Machine-learning estimates, not calculations

Compound & Theory & Remark & Work of separation [J/m²] \\
\hline
orthorhombic FeAl$_3$Si$_2$(001) with a tetragonal titanium aluminide (110) overlayer & ML-predicted r2SCAN+rVV10 & - & 2.84 \\
hafnium carbide (001) (rock salt structure) with a Pt$_3$Sn(111) overlayer & ML-predicted r2SCAN+rVV10 & this method has passed no lab check, and failed one on pairs that react & 2.59 \\
Ce(111) on VB(101) (CrB structure) & ML-predicted r2SCAN+rVV10 & this method has passed no lab check, and failed one on pairs that react & 3.43 \\
tetragonal TaMoN(001) with a cubic SrMg(100) overlayer & ML-predicted r2SCAN+rVV10 & - & 1.71 \\
P63/mmc Ti3AlC2(0001) on Pm-3m HoHg(100) & ML-predicted r2SCAN+rVV10 & - & 3.28 \\
orthorhombic BaAg$_2$(112) with a tungsten(110) (Im-3m) overlayer & ML-predicted r2SCAN+rVV10 & - & 2.49 \\
P63/mmc Ti3SiC2(0001) on P42/mnm IrO2(100) & ML-predicted r2SCAN+rVV10 & - & 5.85 \\
rhombohedral aluminum fluoride (10-14) with a cubic PdGa(110) overlayer & ML-predicted r2SCAN+rVV10 & this method failed a lab check: work of separation & 0.37 \\
cubic vanadium(100) with a tetragonal diplatinum silicide (112) overlayer & ML-predicted r2SCAN+rVV10 & - & 4.37 \\
Cmc21 MoP2(010) on Pnnm RuAs2(010) & ML-predicted r2SCAN+rVV10 & this method failed a lab check: work of separation & 1.49 \\
Fd-3m HfMo2(100) on R-3c LaCuO3(10-14) & ML-predicted r2SCAN+rVV10 & - & 5.63 \\
tetragonal AlInAs$_2$(100) [zincblende (110)] with a cubic ScPt(111) overlayer & ML-predicted r2SCAN+rVV10 & this method failed a lab check: work of separation & 1.91 \\
orthorhombic thallium fluoride (100) with an orthorhombic gadolinium orthogallate (100) overlayer & ML-predicted r2SCAN+rVV10 & - & 0.53 \\
cubic copper(110) with an orthorhombic molybdenum diphosphide (010) overlayer & ML-predicted r2SCAN+rVV10 & - & 2.19 \\
cubic YRh$_2$(110) with a hexagonal V$_2$GaC(0001) overlayer & ML-predicted r2SCAN+rVV10 & - & 4.55 \\
yttrium phosphate (100) (zircon structure) with a tin(100) overlayer & ML-predicted r2SCAN+rVV10 & this method failed a lab check: a work of adhesion's change between two substrates & 0.47 \\